## amorphous Si–As–Se (17 at.% Si, 18 at.% As and 65 at.% Se)
an ML model of a learned potential results
specific mass: 3.6 g cm⁻³

## La8Y3Al4BiO24 [P21]
ML-r²SCAN results
ion-clamped dielectric constant (r²SCAN): 4.4

## SiO2 (001) [P41212]/monoclinic SrNb2O6 (011) heterostructure
ML-r2SCAN+rVV10 with HSE06 band edges results
band offset VBM(film) − VBM(substrate): -1.2 eV

## Ca [Im-3m], dilute Al solute
ML-r²SCAN results
solution energy relative to the elemental solute: 0.0 eV

## TaC (100)–1L MoSi2N4 interface
ML-r2SCAN+rVV10 with HSE06 band edges results
remark: this method failed a lab check
n-type SBH: 0.0 eV

## NbIr on ZnO(10-10)
ML-r2SCAN with HSE06 band edges results
remark: this method failed a lab check
n-type SBH: -0.2 eV

## CaMgGa(1 0 1) surface [Pnma]
ML-r²SCAN results
surface energy γ: 0.8 J m⁻²

## β-Ga1.75In0.25O3/β-Ga0.75Al1.25O3 heterostructure on β-Al0.5Ga1.5O3(001)
an ML model of a dielectric-dependent hybrid+SOC results
remark: this method failed a lab check
band offset CBM(second layer) − CBM(first layer): 1.3 eV

## Ag (100)–1L GaS interface
ML-r2SCAN+rVV10 with HSE06 band edges results
remark: this method failed a lab check
n-type SBH: 0.5 eV

## Y3Si5/GaN (000-1) Schottky junction
ML-r2SCAN with HSE06 band edges results
remark: this method failed a lab check
n-type SBH: 0.1 eV

## Mg3AlGe6Pt8 [Fmm2]
ML-HSE06 results
estimated band gap Eg: 0.0 eV

## Cd0.9375Zn0.0625Se/Al0.0625In0.9375As heterostructure on InP(110)
ML-HSE06+SOC results
remark: this method failed a lab check
band offset VBM(first layer) − VBM(second layer): -0.8 eV

## Nd2CoMnO6(0 0 1) surface [C2/m], from the bulk band edges
ML-HSE06 results
remark: 4f levels left out
ionization energy: 4.7 eV

## Ni (110)–1L WSSe (Se side down) interface
ML-r2SCAN+rVV10 with HSE06 band edges results
remark: this method failed a lab check
n-type SBH: 0.9 eV

## CeBe10Zn3N10 [R-3m]
ML-r2SCAN+rVV10 results
static k value: 17

## BaHg3Pb4O12 [R3]
ML-r2SCANh results
remark: without LO-TO splitting
maximum zone-center phonon frequency (no LO-TO splitting): 578 cm^-1